Estimates, from a fitted model

ML-estimated Debye temperature θ_D [kelvins]:
Y8In3 230
SrCu2P2 (I4/mmm) 340
FeAsS3 (C2/m) 260
SrRh2Pb2 180
LaNi2P0.17Ge1.83 310
Ba5SrO6 300
Te0.97O0.03 150
CuNa3Si2 330
MgSi2 460
La3Fe20As6 310
Mn0.92Zn0.08Se0.963 230
LaGa2Co3 370
W0.98Re0.02 380
GdAuGa 230
Ca2Cu2Te2As2O13 350
ZrMnAs 390